Output of a DFT surrogate for known or invented materials

formula  space group  theory  remark  predicted E_g [eV]
KAlSi3O8  P-1  ML-hybrid DFT (HSE06)  -  6.74
P14H15N3O  P21, No. 4  ML-hybrid DFT (HSE06)  -  3.50
Ta5Ti2CrS7  P4/m, No. 83  ML-hybrid DFT (HSE06)  -  0.00
C8H10FNO4  C2, No. 5  ML-hybrid DFT (HSE06)  -  5.49
LiPaO3  Pnma, No. 62  ML-hybrid DFT (HSE06)  -  4.82
Ca3CoN3  Cmcm, No. 63  ML-DD-r2SCANH with spin-orbit coupling  -  1.50
C15H13ClN4O2  P-1, No. 2  ML-hybrid DFT (HSE06)  -  3.47
NaSiBO4  P1  ML-hybrid DFT (HSE06)  -  7.46
MgGaCrO4  P4122, No. 91  ML-hybrid DFT (HSE06)  -  4.88
Na2NpPuN4  P2/m  ML-hybrid DFT (HSE06)  -  1.51
Y5In3Te12  Cmc21, No. 36  ML-hybrid DFT (HSE06)  -  1.21
BaNd2ZnS5  I4/mcm  ML-hybrid DFT (HSE06)  4f levels left out  2.12
Rb2Mg3Mo6S16  P-3m1, No. 164  ML-hybrid DFT (HSE06)  -  1.95
CaGdHfO3N  Pnma, No. 62  ML-PBE0  -  4.04
Ba3YIrO6  R-3c, No. 167  ML-DD-RSH-CAM  -  4.63
Pb2ScSbO6 (lead scandium antimonate)  Imm2, No. 44  ML-hybrid DFT (HSE06)  -  3.68
KAgScCl5  Amm2  ML-hybrid DFT (HSE06)  -  3.83
LiY4N3  P63/mmc, No. 194  ML-hybrid DFT (HSE06)  -  0.00
RaZnInSbTe2  P2221  ML-hybrid DFT (HSE06)  -  1.06
Cs2InBiCl6  Fm-3m, No. 225  ML-HSEsol  -  1.52
CrWO3  R-3, No. 148  ML-hybrid DFT (HSE06)  -  1.81
Hf2Sc2CuNi2Rh  F-43m, No. 216  ML-hybrid DFT (HSE06)  -  0.00
Ta2O3Br3  Pmmm, No. 47  ML-hybrid DFT (HSE06)  -  1.46
Sr3ZrO5  Pnma, No. 62  ML-hybrid DFT (HSE06)  -  4.97
Ca3P6O6N8  P-3, No. 147  ML-GW (G0W0 from r2SCAN)  -  7.06
RbBO2  R-3c  ML-GW (G0W0 from r2SCAN)  -  7.27
C15H16ClNO2S  P-1, No. 2  ML-hybrid DFT (HSE06)  -  4.27
Ca6Co3PrO12  C2, No. 5  ML-hybrid DFT (HSE06)  4f levels left out  2.77
LuTaO4 (lutetium orthotantalate)  C2/c, No. 15  ML-hybrid DFT (HSE06)  -  5.80
Rb4Cu2HgO4  C2/m, No. 12  ML-hybrid DFT (HSE06)  -  2.93
Ca5Ni4V6O24  I4122, No. 98  ML-hybrid DFT (HSE06)  -  4.19
K3CaHAs2O8  C2/m, No. 12  ML-hybrid DFT (HSE06)  -  5.96